Rough figures, taken from calculations and perturbed at random

HfO2 (Pca21), Ti on Hf's site next to interstitial O
functional: approximate HSE06 hybrid DFT
ε(2-/0) − Ev: 2.49 eV